Learned estimates of DFT results

| Compound | Symmetry | Theory | ħω_p [eV] |
|---|---|---|---|
| Tm6Zr23 | Fm-3m | ML-DFT-r2SCAN | 2.24 |
| Sc2Pd | Pnma | ML-DFT-r2SCAN | 2.10 |
| Ni2Ru2Rh7 | P-1 | ML-DFT-r2SCAN | 4.06 |
| LaAl7AgAsO10 | P4/nmm | ML-r²SCAN+U | 2.18 |